According to ML-r2SCAN+rVV10 with HSE06 band edges, the rhombohedral barium hexafluorosilicate (10-10)/orthorhombic gadolinium aluminate (110) heterointerface (remark: 4f levels left out) has a valence offset (film less substrate) of -3.1 eV.